Rough figures, taken from calculations and perturbed at random

Formula & Space group & System & Functional & Remark & Result \\
\hline
aluminum nitride & - & vacancy–Zn complex (Vac_Al–Zn_Al) & approximate HSE06 & Zn_Al–v_Al(+1) can rearrange into a lower defect; Zn_Al–v_Al can rearrange into a lower defect; v_Al can rearrange into a lower defect & binding energy E_b for Zn_Al^{0} + Vac_Al^{+1} → (Zn_Al–Vac_Al)^{+1} (energy released on pairing) -0.27 eV \\
m-hafnium oxide & - & Ti–Sc complex (Ti_Hf–Sc_Hf) & approximate HSE06 & - & binding energy E_b for Sc_Hf^{-1} + Ti_Hf^{-2} → (Sc_Hf–Ti_Hf)^{-3} (energy released on pairing) -0.2 eV \\
wurtzite GaN & P63mc & vacancy of Ga next to interstitial F & approximate HSE06 & v_Ga–F_i(0) can rearrange into a lower defect; v_Ga–F_i can rearrange into a lower defect; F_i can rearrange into a lower defect & binding energy E_b for neutral defects (energy released on pairing) 3.02 eV \\
silicon & - & Ga–B complex (Ga_Si–B_Si) & approximate HSE06 & - & binding energy E_b for neutral defects (energy released on pairing) 0.35 eV \\
4H-silicon carbide & - & O–Ga complex (O_i–Ga_Si) & approximate HSE06 & - & binding energy E_b for Ga_Si^{-1} + O_i^{0} → (Ga_Si–O_i)^{-1} (energy released on pairing) -0.34 eV \\
alpha-quartz SiO2 & P3221 & N on O's site next to S on O's site & approximate HSE06 & - & binding energy E_b for Fermi level in the middle of the gap (energy released on pairing) 0.08 eV \\
m-zirconia & - & Y–Hf complex (Y_Zr–Hf_Zr) & approximate HSE06 & the host may rearrange around Y_Zr(+1) & binding energy E_b for Hf_Zr^{0} + Y_Zr^{+1} → (Hf_Zr–Y_Zr)^{+1} (energy released on pairing) 0.44 eV \\
cubic yttrium oxide & - & Zr–Zr complex (Zr_Y–Zr_Y) & approximate HSE06 & - & binding energy E_b for Zr_Y^{-1} + Zr_Y^{0} → (Zr_Y–Zr_Y)^{-1} (energy released on pairing) -0.2 eV \\
alpha-alumina & - & vacancy–F complex (Vac_Al–F_O) & approximate HSE06 & F_O–v_Al(+3) can rearrange into a lower defect; the host may rearrange around F_O–v_Al(+3); v_Al(+2) can rearrange into a lower defect; the host may rearrange around v_Al(+2); v_Al can rearrange into a lower defect & binding energy E_b for F_O^{+1} + Vac_Al^{+2} → (F_O–Vac_Al)^{+3} (energy released on pairing) 0.09 eV \\
diamond-cubic Ge & Fd-3m & S on Ge's site next to a vacancy of Ge & approximate HSE06 & - & binding energy E_b for S_Ge^{+1} + Vac_Ge^{-2} → (S_Ge–Vac_Ge)^{-1} (energy released on pairing) 2.47 eV \\
β-gallium oxide & C2/m & Zn–Sn complex (Zn_Ga–Sn_Ga) & approximate HSE06 & - & binding energy E_b for Sn_Ga^{+1} + Zn_Ga^{-1} → (Sn_Ga–Zn_Ga)^{0} (energy released on pairing) 0.79 eV \\
IGZO & P2/m & vacancy–N complex (Vac_O–N_O), an ordered alloy & approximate HSE06 & - & binding energy E_b for neutral defects (energy released on pairing) 0.99 eV \\